crystal & space group & case & theory & remark & result \\
\hline
Ga$_{2}$MgSiN$_{4}$ & I$\bar{4}$2m & magnesium-on-gallium antisite & ML-r2SCAN with HSE06 band edges & further charges may be stable & (1-/0) CTL above the VBM 0.8 eV \\
Bi (bismuth) & R$\bar{3}$m & dilute Sr impurity & ML-r2SCAN+rVV10 & - & solution enthalpy referenced to the pure solute element -1.2 eV \\
AgCuAl$_{2}$Te$_{2}$ & R$\bar{3}$m & - & ML-r²SCAN & - & predicted electronic band gap 0.0 eV \\
a-Ba$_{2}$B$_{2}$O$_{5}$/4H-SiC heterojunction & - & - & ML-r2SCAN with hybrid band edges & a learned potential made the glass; this method failed a lab check & electron injection barrier 0.6 eV \\
CdLiAs & F$\bar{4}$3m & (2 1 0) slab, from the bulk band edges & ML-HSE & - & E$_{vac}$ − E$_{VBM}$ 4.1 eV \\
amorphous Mg41Ni33Si26 oxide & - & - & ML-r2SCAN+rVV10 & a learned potential made the glass & E-modulus 105 GPa \\
LaPSe4 & I41/acd & - & ML-r²SCAN & - & incompressibility 32 GPa \\
HfO$_{2}$ (hafnia) & P2$_{1}$/c & hafnium-site tantalum & an ML model of the study of a defect (r2SCAN, against HSE06's band edges) & further charges may be stable & defect formation energy at mid-gap under the most favorable growth conditions -0.7 eV \\
Sn (tin) & I4$_{1}$/amd & dilute Cu impurity & ML-r²SCAN & - & solution enthalpy referenced to the pure solute element 0.7 eV \\
Al2TeS & P3m1 & - & an ML model of an optimally tuned hybrid with spin-orbit coupling & - & predicted electronic band gap 1.7 eV \\
cubic RbMnF$_{3}$(100) deposited on hexagonal MoSe$_{2}$(0001) & - & - & ML-r2SCAN+rVV10 & this method failed a lab check & W$_{sep}$ 0.4 J m⁻² \\
AuNaTe & P6$_{3}$/mmc & (10$\bar{1}$3) slab & ML-r2SCAN+rVV10 & - & surface formation energy 0.4 J m⁻² \\
Pt$_{8}$Ru$_{3}$CuNb$_{3}$Ta$_{6}$Mg$_{8}$ & Pmma & (1 0 2) slab & ML-r²SCAN & - & surface formation energy 2.0 J m⁻² \\
KTeMoPO8 & Cm & - & ML-r2SCAN+rVV10 & - & formation energy from the elements -2.0 eV atom⁻¹ \\
Ag2TlAsSe4 & I-4 & (100) surface & ML-r2SCAN+rVV10 & - & surface formation energy 0.3 J m⁻² \\
Ta$_{3}$Nb on top of a-Al$_{2}$O$_{3}$ & - & - & ML-r²SCAN & a learned potential made the glass; this method failed a lab check & EWF 3.9 eV \\